However they are worded, all statements below give machine-learned estimates of the named method's results, not calculations or measurements. Some random noise has been added.

For the work of adhesion (energy per area to part the interface into relaxed surfaces, leaving the impurity where the energy is lower) of the interface between CuAu(101) and rock salt-type LiF(001) containing N at an areal density of 11.4 nm^-2 (remark: not checked against measurements), surrogate r2SCAN yields 0.0 J/m2.
For Nb(110) bonded to LiTaO3(10-10) (lithium niobate structure) with 9.2 atoms/nm² of N in between (remark: this method failed a lab check: a work of adhesion's change between two substrates), surrogate r2SCAN+rVV10 gives the relaxed work of adhesion as 1.60 J/m2.
At the surrogate HSE06 level, the neutral-interstitial binding energy for an interstitial H atom attached to the vacancy-dopant cluster Bi4V in silicon is about 0.6 eV.
Note that the surrogate r2SCAN relaxed separation work for a film of TiN(001) on TiSi2(111) (C49 structure) with 13.1 atoms of O per square nanometre at the interface (remark: not checked against measurements) is about 0.1 J/m2.
In this work, the neutral-pair binding energy for the V_Hf defect immediately neighbouring one C atom in an interstitial position in polar orthorhombic HfO2 at the surrogate HSE06 level is about 7.3 eV.
Note that the surrogate HSE06 complex binding energy (sum of the two neutral formation energies minus that of the neutral pair) for one Re atom in place of a host Si atom next to Br on a host lattice site in Si is 1.4 eV.
For N occupying one Si site at the interface of Y on Si(111) (remark: an idealized interface), surrogate r2SCAN gives the segregation energy as -1.90 eV.
For Si (Fd-3m) containing the Pt interstitial attached to a vacancy whose nearest neighbours include three Al (remark: all defects neutral), the interstitial-to-cluster binding energy expected from surrogate HSE06 is about 3.9 eV.
Question: For AgMg(110) on TiSi-ended Ti5Si3(10-11) (Mn5Si3 structure) with 4.9 P atoms per square nanometre where the two meet (remark: not checked against measurements), what is the work of separation (relaxed, with the impurity staying on whichever surface gives the lower energy) in surrogate r2SCAN? Answer: 1.3 J/m2.
The surrogate r2SCAN+rVV10 result for the interfacial work of separation (both surfaces relaxed, impurity retained by the one that binds it more strongly) of a film of Au(001) on baddeleyite-type HfO2(-111) with 8.0e14 B atoms per square centimetre at the interface (remark: this method failed a lab check: a work of adhesion's change between two substrates) is about 1.5 J/m2.
The surrogate r2SCAN result for the relaxed film-substrate work of separation of Pd(001) on RuO2(101) (rutile structure) with 9.6 S atoms per square nanometre trapped beneath the film (remark: not checked against measurements) is 0.29 J/m².
